Machine-learning estimates, not calculations

| Formula | Functional | Remark | Ideal work of separation [J/m²] |
|---|---|---|---|
| Imm2 Cu2GeTe3(121)/P4/nmm ZrS(001) | surrogate r2SCAN+rVV10 | - | 0.69 |
| Fm-3m Pt(100) on R-3 YI3(0001) | surrogate r2SCAN+rVV10 | this method failed a lab check: work of separation | 0.6 |
| Fm-3m LaMg3(111)/R-3m NaInS2(10-14) | surrogate r2SCAN+rVV10 | this method failed a lab check: work of separation | 1.76 |
| Fm-3m Al(110)/P2/c ZnWO4(110) | surrogate r2SCAN+rVV10 | this method failed a lab check: work of separation | 1.73 |
| R-3m BaSiF6(11-20)/Fddd RuAl2(001) | surrogate r2SCAN+rVV10 | - | 0.46 |
| P4/mmm CuAu(001)/Fm-3m GeTe(100) | surrogate r2SCAN+rVV10 | this method failed a lab check: work of separation | 1.92 |
| Sr(111) on Al-ended LiAlO2(101) (γ-LiAlO2 structure) | surrogate r2SCAN+rVV10 | this method failed a lab check: a work of adhesion's change between two substrates | 1.65 |
| P4_2/mnm IrO2(100)/Pm-3m YPd3(100) | surrogate r2SCAN+rVV10 | - | 3.38 |
| Im-3m Fe(110) on P6/mmm TaB2(10-11) | surrogate r2SCAN+rVV10 | - | 3.95 |
| P63/mmc Nb2AlC(0001) on Fm-3m Co2MnSi(111) | surrogate r2SCAN+rVV10 | - | 5.05 |
| Fm-3m Al(111)/R-3m PtTe(0001) | surrogate r2SCAN+rVV10 | - | 0.83 |
| Pnma TiSi(210)/Pca2_1 ZrO2(100) | surrogate r2SCAN+rVV10 | this method failed a lab check: work of separation | 1.91 |